Estimates from a network trained on simulations for possibly hypothetical materials.

compound; symmetry; functional; bulk modulus [GPa]
Mn4MoTa; F-43m, no. 216; ML-r2SCAN; 126